Approximate values from a learned model for possibly hypothetical materials (not first-principles results).

compound & symmetry & method & remark & estimated direct band gap deformation potential ∂Eg,dir/∂ln V [eV] \\
\hline
Be3Mo2O2(NbO4)4 & P-1, triclinic & ML-r2SCAN+U & - & 0.89 \\
TlSrBS3 & P2_1/c, monoclinic & ML-r²SCAN & - & 2.25 \\
MgCoSnF6 & P312, trigonal & ML-r2SCAN+U & - & 4.76 \\
BaLu2O4 & Cmc2_1, orthorhombic & ML-r2SCAN+U & - & 1.84 \\
Ho6Si2Ru4O21 & Fd-3m, cubic & ML-r²SCAN & 4f levels left out & 0.41 \\
CaAgAuTe2 & Cmme & ML-r2SCAN+rVV10 & - & 2.97 \\
tristrontium tungstate & R-3, rhombohedral & ML-r²SCAN & - & -2.08 \\
Sr4Ca2Si15N24 & Pmc21 & ML-r²SCAN & - & -2.26 \\
Ca4HfMn3O12 & R-3m, rhombohedral & ML-r2SCAN+U & - & -6.33 \\
Ba2Te7IrSe36 & P1, triclinic & ML-r²SCAN & - & 0.91 \\
SF4 & P212121 & ML-r2SCAN+rVV10 & - & 0.37 \\
palladium thiophosphate & P-3m1, trigonal & ML-r2SCAN+rVV10 & - & 2.29 \\
Ca2CoNbO6 & P2_1/m, monoclinic & ML-r2SCAN+U & - & -0.25 \\
Sr7Ge3Se2O11 & P2_12_12_1, orthorhombic & ML-r²SCAN & - & -3.69 \\
Sr2AuBi & Fm-3m, cubic & ML-r2SCAN+rVV10 & - & 0.37 \\
Ag2InGaTe2Se2 & C2, monoclinic & ML-r2SCAN+rVV10 & - & -2.46 \\